Machine-learning estimates, not calculations

Within estimated HSE06, a nearest-neighbor pair of a Li atom at an interstitial site and C at an O site in rock-salt MgO is found to have an energy released by the reaction C_O(+4) + Li_i(+1) → C_O–Li_i(+5) of -1.11 eV.

In on Hf's site next to interstitial Cu in o-HfO2 [Pca21] was studied in estimated HSE06, where its binding energy (positive if they attract) (between neutral defects) equals 4.94 eV.

The Cl_O-Ga_O complex in monoclinic ZrO2 was studied in ML-HSE06, where its binding energy (positive if they attract) (Cl_O(+1) + Ga_O(0) → Cl_O–Ga_O(+1)) equals 0.63 eV.

Within estimated HSE06, one Re atom in place of a host Ga atom next to C occupying one N site in wurtzite GaN is found to have a binding energy for all-neutral constituents of 2.78 eV.

Within estimated HSE06, Ca at a Be site next to substitutional Sr on the Be sublattice in wurtzite BeO is found to have a binding energy (positive if they attract) (Ca_Be(0) + Sr_Be(+1) → Ca_Be–Sr_Be(+1)) of 0.62 eV.

Within ML-HSE06, substitutional As on the O site as a nearest neighbour of interstitial O in HfZrO4 [Pc] (an ordered alloy) is found to have an energy lowering upon pairing, As_O(-1) + O_i(-2) → As_O–O_i(-3) of 0.3 eV.

Within ML-HSE06, In replacing a C atom beside substitutional As on the Si sublattice in 3C-SiC is found to have a binding energy for As_Si(+1) + In_C(0) → As_Si–In_C(+1) of 0.52 eV.

Within estimated HSE06, Si on the Cu site beside substitutional Nb on the Cu sublattice in cuprite Cu2O is found to have a binding energy for all-neutral constituents of 0.34 eV.